{"compound": "Ca8CeLu24C7O24", "space_group": "Pm-3m", "method": "ML-DFT (r2SCAN)", "Drude plasma energy ħΩ_p [eV]": 2.90}
{"compound": "Au15RuCuMg3", "space_group": "Cmmm, no. 65", "method": "ML-DFT (r2SCAN)", "Drude plasma energy ħΩ_p [eV]": 4.73}
{"compound": "CaNi4GeP2", "space_group": "P4/mmm", "method": "ML-DFT (r2SCAN)", "Drude plasma energy ħΩ_p [eV]": 4.67}
{"compound": "PtIrCr2", "space_group": "Cmcm, no. 63", "method": "ML-DFT (r2SCAN)", "Drude plasma energy ħΩ_p [eV]": 3.62}
{"compound": "ZnYCaGe", "space_group": "I4mm, no. 107", "method": "ML-DFT (r2SCAN)", "Drude plasma energy ħΩ_p [eV]": 3.03}
{"compound": "AlNb3Mg2B12", "space_group": "P6/mmm, no. 191", "method": "ML-DFT (r2SCAN)", "Drude plasma energy ħΩ_p [eV]": 4.39}
{"compound": "Ag8Hf2SbS11", "space_group": "P-43m, no. 215", "method": "ML-r2SCAN+rVV10", "Drude plasma energy ħΩ_p [eV]": 1.32}
{"compound": "Ba2Cu3InSn4", "space_group": "P-4m2", "method": "ML-DFT (r2SCAN)", "Drude plasma energy ħΩ_p [eV]": 4.08}
{"compound": "Lu2Mg2CoPd2", "space_group": "Cmmm", "method": "ML-DFT (r2SCAN)", "Drude plasma energy ħΩ_p [eV]": 3.56}
{"compound": "Pd2Y5Sb", "space_group": "I4/mcm, no. 140", "method": "ML-DFT (r2SCAN)", "Drude plasma energy ħΩ_p [eV]": 1.97}
{"compound": "FeNi3Zn2", "space_group": "P4/mmm", "method": "ML-DFT (r2SCAN)", "Drude plasma energy ħΩ_p [eV]": 5.71}
{"compound": "InPt2Sr6", "space_group": "Immm, no. 71", "method": "ML-DFT (r2SCAN)", "Drude plasma energy ħΩ_p [eV]": 1.91}
{"compound": "CeSi4Zn2", "space_group": "R-3m, no. 166", "method": "ML-DFT (r2SCAN)", "Drude plasma energy ħΩ_p [eV]": 3.17}
{"compound": "MoThB4", "space_group": "Cmmm, no. 65", "method": "ML-DFT (r2SCAN)", "Drude plasma energy ħΩ_p [eV]": 2.77}
{"compound": "Ga3Ni9Ge4", "space_group": "Pm", "method": "ML-DFT (r2SCAN)", "Drude plasma energy ħΩ_p [eV]": 3.26}
{"compound": "Pd2BaF11", "space_group": "I4/mcm, no. 140", "method": "ML-DFT (r2SCAN)", "Drude plasma energy ħΩ_p [eV]": 0.54}
{"compound": "BiGaDy4AsS4", "space_group": "C2, no. 5", "method": "ML-DFT (r2SCAN)", "Drude plasma energy ħΩ_p [eV]": 2.65}
{"compound": "Ga5PtYb", "space_group": "P4/mmm, no. 123", "method": "ML-DFT (r2SCAN)", "Drude plasma energy ħΩ_p [eV]": 4.97}
{"compound": "Cu2In3Zn2LaSr", "space_group": "Cm, no. 8", "method": "ML-DFT (r2SCAN)", "Drude plasma energy ħΩ_p [eV]": 3.72}
{"compound": "Pd2IrIn4Ba6", "space_group": "Fm-3m, no. 225", "method": "ML-r2SCAN, from the Fermi surface", "mean plasma energy ħω_p [eV]": 2.29}
{"compound": "Ni2V7Hf3", "space_group": "R-3m, no. 166", "method": "ML-DFT (r2SCAN)", "Drude plasma energy ħΩ_p [eV]": 2.43}
{"compound": "ZnMnAu", "space_group": "Imma, no. 74", "method": "ML-DFT (r2SCAN)", "Drude plasma energy ħΩ_p [eV]": 4.38}
{"compound": "AcTa5ZnCdGa3", "space_group": "I-4m2", "method": "ML-DFT (r2SCAN)", "Drude plasma energy ħΩ_p [eV]": 3.11}
{"compound": "SrIrNiIn5", "space_group": "Imm2", "method": "ML-DFT (r2SCAN)", "Drude plasma energy ħΩ_p [eV]": 4.25}